Estimates, from a fitted model

# ML-estimated highest optical phonon frequency [THz]; ML-estimated Debye temperature [K]; ML-estimated formation enthalpy [eV atom⁻¹]; ML-estimated bulk modulus [GPa]
Cs2LiSmCl6, 8.14 190 -2.49 22
barium calcium ruthenium oxide Ba₂CaRuO₆ (space group Fm-3m), 22.9 400 -2.49 130
zirconium hafnium carbide Zr₀.₄₂Hf₀.₅₈C₀.₈₂, 19.0 510 -1.06 200
bismuth iron oxide Bi₂FeO₆, 19.4 360 -1.19 150
La₅B₈Ga₆FeO₃₀, 37.6 490 -2.85 140
Na₃HfSb₄F₁₉, 17.7 230 -2.81 23
SbMnO₃, 19.5 440 -1.79 120
PtSeF, 10.5 200 -0.79 52